Surrogate-model predictions

[ML-HSE06] β-Si3N4, substitutional Sb on the Si site and the N monovacancy side by side: binding energy (positive if they attract) (Sb_Si(-1) + v_N(-2) → Sb_Si–v_N(-3)) = 2.38 eV
[ML-predicted HSE06] wurtzite AlN, Sc_Al substitution beside chlorine replacing a nitrogen atom: Fermi-level-dependent binding energy at mid-gap = 0.23 eV
[ML-estimated HSE06] zinc-blende SiGe (F-43m), Cu on Ge's site next to S on Ge's site, an ordered alloy: binding energy (positive if they attract) (Fermi level at mid-gap) = 1.34 eV
[surrogate HSE06] rock-salt MgO, B on Mg's site next to interstitial N: binding energy associated with B_Mg(+1) + N_i(+1) → B_Mg–N_i(+2) = 1.74 eV
[ML-HSE06] polar orthorhombic HfO2, Na_Hf-Y_Hf pair: binding energy (positive if they attract) (between neutral defects) = 0.77 eV
[ML-predicted HSE06] 4H-SiC, C vacancy paired with interstitial Co: binding energy (positive if they attract) (v_C(-1) + Co_i(0) → v_C–Co_i(-1)) = 3.33 eV
[ML-predicted HSE06] diamond-cubic Ge, nearest-neighbor pair of an oxygen interstitial and a Zn_Ge substitution: binding energy (positive if they attract) (Zn_Ge(-2) + O_i(0) + h⁺ → Zn_Ge–O_i(-1)) = 0.13 eV
[ML-predicted HSE06] hexagonal GaN, one As atom in place of a host N atom immediately neighbouring Ba substituting for Ga: fixed-charge binding energy for As_N(0) + Ba_Ga(+1) → As_N–Ba_Ga(+1) = 0.83 eV
[ML-HSE06] hafnon, HfSiO4, complex of a La atom occupying a Hf site and a Cu_i interstitial: binding energy of the pair in charge state 0 = 0.57 eV
[ML-HSE06] α-quartz SiO2, nearest-neighbour configuration of a vacancy left by a missing Si atom and B substituting for Si: energy lowering upon pairing, B_Si(-1) + v_Si(-2) → B_Si–v_Si(-3) = -0.6 eV
[ML-estimated HSE06] HfZrO4 (Pc), complex of substitutional W on the Hf site and Sb at a site normally held by Hf at nearest-neighbour separation, an ordered alloy: binding energy associated with Sb_Hf(+1) + W_Hf(+1) → Sb_Hf–W_Hf(+2) = 0.02 eV
[ML-HSE06] bulk 2H-WSe2, P at a Se site next to a Cu_i interstitial: charge-conserving binding energy for P_Se(-1) + Cu_i(+1) → P_Se–Cu_i(0) = 0.74 eV
[estimated HSE06] rutile GeO2, complex of a Sb_Ge substitution and a Be atom at an interstitial site: E_B (neutral) = 0.02 eV
[surrogate HSE06] zinc-blende InP, As on In's site next to interstitial Cu: energy released by the reaction As_In(+2) + Cu_i(+1) → As_In–Cu_i(+3) = -0.58 eV
[ML-estimated HSE06] rhombohedral perovskite LaAlO3, single Mn atom replacing La and H at an interstitial site side by side: pair binding energy at total charge -3 = 0.65 eV
[ML-HSE06] InGaZnO4 (P2/m), 1NN complex of substitutional P on the In site with a single Be atom replacing Zn, an ordered alloy: complex binding energy for total charge 0 = 0.19 eV
[estimated HSE06] theta-Al2O3 (C2/m), beryllium atom occupying an aluminum site next to a niobium atom occupying an aluminum site: binding energy (attraction positive) for Be_Al(-1) + Nb_Al(0) → Be_Al–Nb_Al(-1) = 0.22 eV
[surrogate HSE06] 2H-MoS2 (P63/mmc), first-neighbour pair formed by a single C atom replacing Mo and Nb at a site normally held by Mo: binding energy (positive if they attract) (C_Mo(-1) + Nb_Mo(-1) → C_Mo–Nb_Mo(-2)) = -0.28 eV
[ML-predicted HSE06] monoclinic ZrO2 (P21/c), complex of one Nb atom in place of a host Zr atom and Nb at a site normally held by Zr at nearest-neighbour separation: binding energy (Fermi level at the conduction band's bottom) = -0.1 eV
[ML-estimated HSE06] β-Ga2O3, complex of Ag occupying one Ga site and an interstitial Li atom at nearest-neighbour separation: charge-conserving binding energy for Ag_Ga(0) + Li_i(+1) → Ag_Ga–Li_i(+1) = 0.44 eV
[estimated HSE06] 2H-WS2 (P63/mmc), Re_W-V_S complex: stabilization energy of the pair in Re_W(0) + v_S(0) → Re_W–v_S(0) = 0.86 eV
[surrogate HSE06] zircon, ZrSiO4, complex of Fe substituting for Zr and substitutional S on the O sublattice: Fermi-level-dependent binding energy at the valence band's top = 0.7 eV
[ML-estimated HSE06] cubic Y2O3 (Ia-3), nearest-neighbour pair of the C_i defect and interstitial N: binding energy (positive if they attract) (C_i(-1) + N_i(-1) → C_i–N_i(-2)) = 1.03 eV
[ML-estimated HSE06] diamond cubic Si, palladium on the silicon site next to a fluorine atom at an interstitial site: binding energy evaluated at the conduction band's bottom = 0.65 eV